Estimates for ideal, clean interfaces

ML-estimated r2SCAN+rVV10 gives a film of Pm-3m HoTl(110) on Pm-3m lanthanum aluminate (110) (remark: this method failed a lab check: work of separation) a W_sep of 2.1 J m⁻².
ML-estimated r2SCAN+rVV10 gives a film of R-3m diyttrium carbide (0001) on Fm-3m strontium oxide (100) (remark: this method failed a lab check: work of separation) a W_sep of 0.5 J m⁻².